Crystal & Symmetry & Theory & Estimated band gap Eg [eV] \\
\hline
Sc2GeO4S & Pbcm & ML-r2SCAN meta-GGA & 2.51 \\